README: all listed values are machine-learned estimates of what the stated method would give and should not be cited as calculations or measurements. Some random noise has been added.

Modelling a film of K(110) on Si-ended La2SiO5(010) (X1 oxyorthosilicate structure) with N at a dose of 2.4e14 cm^-2 at the interface (remark: not checked against measurements) with ML-predicted r2SCAN, one finds that the work of separation (relaxed separated slabs minus the joined interface, per unit area, with the impurity on its preferred side) is 0.9 J/m².
What does ML-predicted r2SCAN+rVV10 give for the separation energy per unit area (after relaxation, impurity kept on the side that minimizes the energy) of an interface holding 1.3e15 atoms/cm² of H between Sn(100) and V-ended V2AlC(0001) (211 MAX structure) (remark: this method has passed no lab check, and failed one on pairs that react)? 0.82 J/m2.
For the first-neighbour pair formed by the Ta interstitial and the C interstitial in GeO2 (P42/mnm), the defect-pair binding energy (all species neutral, positive for attraction) expected from ML-predicted HSE06 is 2.0 eV.
The neutral-pair binding energy obtained with ML-predicted HSE06 for an extra Nb atom between lattice sites next to the Ag_i defect in bixbyite In2O3 is 0.0 eV.
For Re(0001) on rock salt-type NbN(001) with Cl at a dose of 7.2e14 cm^-2 between them (remark: this method has passed no lab check, and failed one on pairs that react), we find the ML-predicted r2SCAN+rVV10 impurity-modified work of separation to be 0.80 J/m2.
The neutral-state binding energy obtained with ML-predicted HSE06 for the first-neighbour pair formed by a single Au atom replacing Si and a single O interstitial in α-quartz SiO2 is about 1.84 eV.
For an extra N atom between lattice sites at the Si(110) face beneath a layer of Gd3Si5 (remark: an idealized interface), the dopant segregation energy (positive if the dopant prefers the semiconductor interior to every interface site) at the ML-predicted r2SCAN level of theory is about -2.9 eV.
The value we adopt for the ML-predicted r2SCAN dopant segregation energy of an interstitial C atom at the plane of contact between Au3Cu and Si(001) (remark: an idealized interface) is about -1.0 eV.
The ML-predicted r2SCAN+rVV10 number for the work of adhesion (energy per area to part the interface into relaxed surfaces, leaving the impurity where the energy is lower) of a layer of Ag(001) on a substrate of MoO2(100) (tugarinovite structure) with 10.4 H atoms per square nanometre sandwiched between them (remark: this method has passed no lab check, and failed one on pairs that react) is 1.1 J/m2.
The table lists the ML-predicted HSE06 neutral binding energy (referenced to the two isolated neutral defects, positive if pairing is favoured) for a complex of an interstitial Ru atom and a single Al interstitial at nearest-neighbour separation in wurtzite ZnO as 1.3 eV.
The segregation energy (best interface site versus semiconductor bulk, negative values favour pile-up) obtained with ML-predicted r2SCAN for an extra S atom between lattice sites at the interface of EuSi2 on Si(001) (remark: an idealized interface) is -4.8 eV.
For interstitial Li located at the Ge(110)/Gd3Si5 boundary (remark: an idealized interface), the interface segregation energy (lowest-energy interface site minus semiconductor bulk site) at the ML-predicted r2SCAN level of theory is -0.61 eV.
Applied to Ta(110)/HfO2(001) (tetragonal zirconia structure) with 5.2e14 atoms/cm² of P between film and substrate (remark: this method failed a lab check: a work of adhesion's change between two substrates), ML-predicted r2SCAN+rVV10 gives the separation energy per unit area (after relaxation, impurity kept on the side that minimizes the energy) as 1.6 J/m2.
With exchange and correlation described by ML-predicted HSE06, the neutral-pair binding energy for a pair of adjacent defects in bixbyite Y2O3 comprising a single Ga atom replacing Y and Se on the O sublattice is about 2.1 eV.
Question: For an interstitial Mn atom and an extra Cr atom between lattice sites side by side in SiGe (F-43m) (remark: all defects neutral), what is the pair binding energy in ML-predicted HSE06? Answer: 1.1 eV.
The table lists the ML-predicted HSE06 neutral-pair binding energy (positive when the pair is more stable than its separate neutral parts) for the nearest-neighbour pair of Te substituting for O and a vacancy on the O sublattice in Hf0.5Zr0.5O2 in hafnia's polar orthorhombic form, with Hf and Zr in alternate (001) planes as 1.41 eV.
We report the ML-predicted r2SCAN interfacial work of separation for Al(001) on rhenium diboride-type ReB2(10-10) with an amount of Mg equivalent to 0.38 ML between them (remark: not checked against measurements) as 2.06 J/m².
This section concerns the F interstitial trapped by a monovacancy with three Ge substituted in its first shell in Si, whose attachment energy (one extra neutral interstitial joining a neutral cluster, positive if bound) in ML-predicted HSE06 is about 2.8 eV.
